Read every value below as a machine-learned estimate of what the stated method would give, not as a calculation or measurement. Some random noise has been added.

For the complex formed by a chlorine interstitial and a manganese substitutional in diamond-cubic Ge, the binding energy (positive if they attract) (between neutral defects) expected from estimated HSE06 hybrid DFT is about 0.8 eV.
At the estimated HSE06 hybrid DFT level, the complex binding energy (neutral defects, positive if bound) for O on Si's site next to interstitial Zr in zinc-blende SiGe (F-43m, an ordered alloy) is 3.1 eV.
The short answer is that the estimated HSE06 hybrid DFT binding energy E_b for neutral pair from neutral constituents (isolated defects minus complex) for a complex of the vanadium interstitial and the Ag interstitial in diamond cubic Si (Fd3̄m) is 0.7 eV.
Entry for interstitial Zr attached to a vacancy decorated with four Bi on adjacent substitutional sites in diamond-cubic Ge (Fd-3m) (remark: all defects neutral): estimated HSE06 hybrid DFT stepwise interstitial binding energy = 0.73 eV.
Using estimated HSE06 hybrid DFT, we find that the association energy (neutral pair from neutral constituents, > 0 is attractive) for Fe incorporated on the Si sublattice paired with the N interstitial in zinc-blende Si0.5Ge0.5 (compositionally ordered alloy) is 1.6 eV.
